Surrogate-model predictions

We ran ML-estimated r²SCAN+rVV10 on Ag3Sn(001) on YSb(100) and found that its work per unit area to separate the interface into two free surfaces is 1 J/m2.
We ran ML-estimated r²SCAN+rVV10 on Th(110) on Pd5B2(201) and found that its work per unit area to separate the interface into two free surfaces is 3.9 J/m2.